Machine-learning estimates, not calculations

Q: What does ML-estimated r2SCAN give for the interstitial Hf atom in charge state +4 in ZnTe (F-43m) (zinc-blende)?
A: The migration barrier is 1.71 eV.